Machine-learning estimates, not calculations

α-Al2O3, one Hf atom in place of a host Al atom in the first coordination shell of Be at a site normally held by Al; estimated HSE06; fixed-charge binding energy (q = -1): 0.4 eV
wurtzite GaN, niobium atom occupying a gallium site next to interstitial beryllium; estimated HSE06 (remark: shallow levels aren't counted); E(+2/+1) − E_VBM: 2.93 eV
CaF2 in Fm-3m, vacancy-mediated Mo diffusion, fluorite-type, on Ca's site, paired with a vacancy of Ca, charge -1; estimated r2SCAN; activation energy for migration: 2.63 eV
zinc-blende GaAs in F-43m, single H interstitial and K at a site normally held by Ga side by side; estimated HSE06; binding energy for all-neutral constituents: 2.02 eV
silicon, complex of interstitial Na and interstitial F at nearest-neighbour separation; ML-estimated HSE06 (remark: shallow levels aren't counted); E(+2/0) − E_VBM: 0.32 eV
InGaZnO4 in P2/m, As_O-Zn_Ga complex, an ordered alloy; ML-HSE06 (remark: shallow levels aren't counted); thermodynamic -1/-2 level above the valence band: 2.81 eV
HfZrO4 in Pc, complex of Ga on the Hf site and a Li_i interstitial, an ordered alloy; ML-estimated HSE06; association energy for Ga_Hf(-1) + Li_i(+1) → Ga_Hf–Li_i(0): 0.72 eV
wurtzite BeO, 1NN complex of the Si-on-Be substitution with F occupying one O site; ML-HSE06 (remark: shallow levels aren't counted); E_C − ε(-1/-3): 1.06 eV
bulk 2H-MoS2, +3 state of the interstitial Ta atom; ML-predicted HSE06; migration barrier: 1.62 eV
sphalerite-type CdTe, nearest-neighbor pair of a P_Te substitution and I in place of one Te atom; estimated HSE06; binding energy (positive if they attract) (between neutral defects): 1.89 eV
4H-carborundum in P6$_3$mc, complex formed by a K dopant on a Si site and a vanadium dopant on a C site; surrogate HSE06; binding energy (positive if they attract) (Fermi level at mid-gap): 2.69 eV
SiGe, ordered as zinc blende (the real alloy is random), Se on Si's site next to interstitial F; surrogate HSE06; fixed-charge binding energy (q = -1): 0.37 eV
monoclinic HfO2 in P21/c, N_O-Se_O pair; ML-estimated HSE06; energy lowering upon pairing, N_O(-1) + Se_O(0) → N_O–Se_O(-1): 0.14 eV
wurtzite AlN, Cr_i interstitial beside germanium in place of one aluminum atom; ML-HSE06; energy released by the reaction Ge_Al(-1) + Cr_i(0) → Ge_Al–Cr_i(-1): 1.18 eV
tetragonal SrTiO3, nearest-neighbor pair of substitutional P on the Sr sublattice and a Ca_Sr substitution; estimated HSE06 (remark: shallow levels aren't counted); ε(+3/+1) referenced to the valence band edge: 1.94 eV
ZnTe in F-43m, V_Zn vacancy beside As at a Zn site; surrogate HSE06; binding energy of the pair in charge state 0: 0.47 eV
Cu2O, mobile interstitial Ta [+5], cuprite; ML-estimated HSE06; hopping barrier for long-range diffusion: 1.24 eV
wurtzite ZnO in P63mc, In_Zn-Zn_i complex; ML-predicted HSE06; E_B (neutral): -0.5 eV
monoclinic ZrO2, substitutional W on the Zr sublattice next to a H atom at an interstitial site; ML-estimated HSE06; binding energy (positive if they attract) (W_Zr(+2) + H_i(+1) → W_Zr–H_i(+3)): -0.12 eV
zircon (ZrSiO4), In-on-Si substitution next to one Zn atom in place of a host Zr atom; ML-HSE06; binding energy (positive if they attract) (between neutral defects): 1.03 eV
cassiterite (SnO2), interstitial Mn next to interstitial Na; ML-predicted HSE06; binding energy (positive if they attract) (Mn_i(+4) + Na_i(+1) → Mn_i–Na_i(+5)): -1.16 eV
diamond, Si interstitial, q = -1; ML-predicted r2SCAN; migration enthalpy: 2 eV
SiO2 in P3221, Nb in interstitial configuration in the +2 charge state, α-quartz; ML-estimated r2SCAN; rate-limiting migration barrier: 0.63 eV
h-BN in P63/mmc, interstitial Na beside a Mn_i interstitial; surrogate HSE06 (remark: shallow levels aren't counted); distance of the 0/-1 level below the conduction band: 0.16 eV
In0.5Ga0.5As, with In and Ga in alternate (001) planes (the real alloy is mostly random), Hf substituting for In next to P replacing a Ga atom; ML-predicted HSE06; binding energy (positive if they attract) (between neutral defects): 0.19 eV
2H-WSe2, interstitial H and Hf at a site normally held by W side by side; surrogate HSE06 (remark: shallow levels aren't counted); 0/-1 level relative to the VBM: 0.16 eV
bixbyite In2O3, Ga substituting for In and the Y_In substitutional defect side by side; ML-predicted HSE06; fixed-charge binding energy (q = +1): 0.15 eV
bixbyite Sc2O3, La at a Sc site next to substitutional Si on the O sublattice; surrogate HSE06; energy gain upon La_Sc(0) + Si_O(-1) → La_Sc–Si_O(-1): 0.42 eV
YOF in R-3m, interstitially diffusing W carrying total charge +6, rhombohedral; estimated r2SCAN; kinetic barrier to long-range diffusion: 2.47 eV
orthorhombic Si2N2O, As_N-Ca_Si complex; ML-HSE06 (remark: shallow levels aren't counted); CBM-referenced depth of ε(-1/-2): 2.89 eV
cubic InP in F-43m, Be at a site normally held by In with F occupying one P site as its nearest neighbour; estimated HSE06 (remark: shallow levels aren't counted); transition level above valence band (+1/-1): 1.25 eV
diamond-cubic Ge in Fd-3m, nearest-neighbour configuration of substitutional S on the Ge site and the Cu_i defect; ML-HSE06; binding energy of the neutral pair: 0.79 eV